crystal & functional & free energy of grain boundary segregation [eV] \\
\hline
Ta in Ni at 650 K & ML-r2SCAN & -0.51 \\